Estimates, from a fitted model

ML-estimated E_g [eV]
Li0.25Cu1.75S3Sn is 1.0
Cd0.99Zn0.01AlSbTe is 1.8
P0.3Cr0.7N is 1.3
Cs2RbSbCl6 is 3.2
K2.97S0.03Sb is 1.1
Cs0.01K8.99Bi13S24 is 1.3
CdZnGeSe4 is 2.1
Tb2CuS0.02O3.98 is 1.6
CsSc2Ag3Te5 is 0.8
Si1.2B2.8P4Ru is 1.8
Cu(CS)2 is 2.2
Ba2MnAg1.86TeSeO2 is 1.1
Li2MgGe3S8 is 3.0
HoSI is 3.6
Mn0.98Cu0.02O is 3.7
NaDyW2O8 is 4.4
Pb0.5Hg0.5Te0.55Se0.35S0.1 is 0.64
orthorhombic K2Ti2CuO6 (Fdd2) is 2.3
Al2Sn2S5 is 2.3
CsSn0.78Ge0.22Br3 is 1.9
CuB0.7In0.3S2 is 2.8
Al3Ga3PtBr15 is 3.4
CsCd4Ga5Se12 is 2.3
Br0.97Cl0.03O3 is 3.8